Rough figures, taken from calculations and perturbed at random

4H-SiC, nearest-neighbor pair of an O interstitial and C on the Si site
functional: approximate HSE06
remark: C_Si–O_i(+3) can rearrange into a lower defect; the host may rearrange around C_Si–O_i(+3); C_Si–O_i can rearrange into a lower defect
charge-conserving binding energy for C_Si(0) + O_i(+1) + 2 h⁺ → C_Si–O_i(+3): 2.01 eV

Hf0.5Zr0.5O2 in hafnia's polar orthorhombic form, with Hf and Zr in alternate (001) planes, Ga substituting for Hf next to one Sc atom in place of a host Hf atom
functional: approximate HSE06
binding energy (positive if they attract) (Ga_Hf(-1) + Sc_Hf(-1) → Ga_Hf–Sc_Hf(-2)): 0.19 eV

monoclinic HfO2, extra, interstitial copper atom beside magnesium substituting for hafnium
functional: approximate HSE06
equilibrium binding energy at the conduction band's bottom: 0.5 eV

GaN, W interstitial carrying total charge +3, wurtzite, unpaired electrons: 1
functional: approximate r2SCAN
energy barrier for diffusion (excluding formation) (within the (0 0 1) plane): 1.09 eV

α-Al2O3, complex of Hf at a site normally held by Al and the C_Al substitutional defect at nearest-neighbour separation
functional: approximate HSE06
remark: C_Al–Hf_Al(0) has rearranged away from the named sites
transition level above valence band (+2/0): 4.07 eV

GaAs (F-43m), interstitially diffusing Mo in the +2 charge state, zinc-blende, unpaired electrons: 2
functional: approximate r2SCAN
remark: If the spin changes on the way, to 4 unpaired electrons, the barrier in r2SCAN could be as low as 1.17 eV; If the spin changes on the way, to 4 unpaired electrons, the barrier in HSE06 could be as low as 1.20 eV
migration energy (in all three dimensions): 1.35 eV

rock-salt MgO, Sc on Mg's site next to a vacancy of O
functional: approximate HSE06
binding energy in the neutral charge state: 1.01 eV

Y3Al5O12, Hf on interstitial sites in the +2 charge state, garnet
functional: approximate r2SCAN
migration barrier (in all three dimensions): 2.87 eV

Ga2O3 (C2/m), migration of interstitial Na, β-phase, charge +1
functional: approximate r2SCAN
rate-limiting migration barrier (along [0 1 0]): 0.53 eV

hexagonal BN, complex of Al on the B sublattice and a vacancy left by a missing N atom at nearest-neighbour separation
functional: approximate HSE06
remark: Al_B–v_N(-1) has rearranged away from the named sites
energy released by the reaction Al_B(0) + v_N(-1) → Al_B–v_N(-1): 3.7 eV

InGaZnO4 (P2/m), Al atom occupying a Ga site next to a F atom at an interstitial site, an ordered alloy
functional: approximate HSE06
remark: Al_Ga–F_i can rearrange into a lower defect; F_i can rearrange into a lower defect
binding energy evaluated at mid-gap: -0.02 eV

c-In2O3, 1NN complex of substitutional Ti on the In site with one N atom in place of a host O atom
functional: approximate HSE06
binding energy for N_O(+1) + Ti_In(+1) → N_O–Ti_In(+2): 0.75 eV

Si2N2O (Cmc21), interstitial La in the +3 charge state, orthorhombic
functional: approximate HSE06
activation energy for migration (along [0 0 1]): 1.54 eV

hexagonal La2O3, one N atom in place of a host O atom immediately neighbouring Zr at a site normally held by La
functional: approximate HSE06
defect-pair binding energy for N_O(-1) + Zr_La(-1) → N_O–Zr_La(-2): 0.11 eV